{"formula": "Ca2Ti5P6O27", "sg": "P21/m", "xc": "ML-DFT (r2SCAN)", "vibrational contribution to the free energy at 200 K [meV/atom]": 82.2}
{"formula": "EuGeF7", "sg": "P21", "xc": "ML-DFT (r2SCAN)", "largest piezoelectric shear constant d [pC/N]": 7.5}
{"formula": "YMg", "sg": "Pm-3m", "xc": "ML-DFT (r2SCAN)", "ε″ (interband, 1.25 eV)": 21.8}
{"formula": "V2Sn", "sg": "Pnma", "xc": "ML-DFT (r2SCAN)", "R(550 nm) [%]": 51.7}
{"formula": "Zr9Eu3N2", "sg": "P-3m1", "xc": "ML-DFT (r2SCAN)", "D(EF) [per eV per atom]": 0.91}
{"formula": "Cs4Br3F", "sg": "Cmmm", "xc": "ML-r2SCAN+rVV10", "V/N [Å3/atom]": 41.7}
{"formula": "SrGaIrB2", "sg": "I-4m2", "xc": "ML-DFT (r2SCAN)", "spin-orbit-corrected formation energy per atom [eV per atom]": -0.40}
{"formula": "thorium(II) chloride", "sg": "P63/mmc", "xc": "ML-r2SCAN+rVV10", "energy difference between the first and second conduction bands [eV]": 0.13}
{"formula": "Nb3Sb(AsO4)6", "sg": "R3", "xc": "ML-DFT (r2SCAN)", "elastic stiffness constant C11 [GPa]": 80}
{"formula": "Na3GdAl2Se2O4", "sg": "P21/c", "xc": "ML-r2SCAN shifted to the HSE06 gap", "estimated onset energy in excess of the band gap Eg [eV]": 0.175}
{"formula": "Sr4Be2O7", "sg": "P21/c", "case": "N at the O position", "xc": "ML-r2SCAN with HSE06 band edges", "remark": "further charges may be stable", "Ec − ε(+/0) [eV]": 3.66}
{"formula": "Ru(0001) bonded to Ta3N5(110)", "xc": "ML-r2SCAN+rVV10", "remark": "this method failed a lab check", "min(W_sep, 2γ_metal) [J/m2]": 2.32}
{"formula": "MgAu6Al5", "sg": "Cmmm", "xc": "ML-DFT (r2SCAN)", "solar absorptivity of the opaque material [%]": 16.9}
{"formula": "Pd8AuN2", "sg": "C2/m", "xc": "ML-DFT (r2SCAN)", "R(450 nm) [%]": 51.4}
{"formula": "Rb2SrThSe4", "sg": "P2/m", "xc": "ML-r2SCAN+rVV10 shifted to the HSE06 gap", "absorption coefficient at 589 nm from direct transitions [per μm]": 0.0}
{"formula": "MoV2Ni", "sg": "P4/mmm", "xc": "ML-DFT (r2SCAN)", "logarithmic volume derivative of the magnetic moment": 5.08}
{"formula": "Ba5Y8Co4O21", "sg": "I4/m", "xc": "ML-hybrid DFT (HSE06)", "Δn": 0.027}
{"formula": "K3ScNp2O9", "sg": "P-3m1", "xc": "ML-DFT (r2SCAN)", "widest gap in the phonon density of states [cm⁻¹]": 101}
{"formula": "BaCrSnGe2", "sg": "Cmmm", "xc": "ML-DFT (r2SCAN)", "bandwidth of hyperbolic dispersion [eV]": 0.000}
{"formula": "Sr3Al2As4", "sg": "C2/c", "case": "Sr vacancy, in the growth environment that most promotes this defect", "xc": "ML-r2SCAN with HSE06 band edges", "remark": "further charges may be stable", "ΔEf(q = 0) with the Fermi energy at the VBM [eV]": 2.21}
{"formula": "terbium cobaltate", "sg": "Pnma", "xc": "ML-r2SCAN+U", "elastic stiffness constant C12 [GPa]": 143}
{"formula": "K2As4S7", "sg": "C2/c", "xc": "ML-r2SCAN+rVV10", "transverse sound velocity [km s⁻¹]": 1.69}
{"formula": "niobium dioxide fluoride", "sg": "I-4", "xc": "ML-hybrid DFT (HSE06)", "estimated smallest same-k valence-to-conduction gap with SOC [eV]": 4.15}
{"formula": "CuTi2S4", "sg": "Fd-3m", "xc": "ML-DFT (r2SCAN)", "longitudinal elastic wave velocity (vl) [km s⁻¹]": 6.31}